Machine-learning estimates, not calculations

hexagonal YGa₂(101̄1) on tetragonal CdSiAs₂(110)
functional: surrogate r²SCAN+rVV10
remark: this method failed a lab check: work of separation
ideal work of separation: 1.42 J/m²

V(110)/YAlO₃(100) stack
functional: surrogate r²SCAN+rVV10
remark: this method failed a lab check: a work of adhesion's change between two substrates
ideal work of separation: 2.33 J/m²